Machine-learning estimates, not calculations

ML-predicted r2SCAN+rVV10 gives PtCoO2(01-12) deposited on LaS(100) a work of separation of 2.6 J/m². ML-predicted r2SCAN+rVV10 gives cubic HfO2(110) deposited on Ca3SnO(110) a work of separation of 1.58 J/m².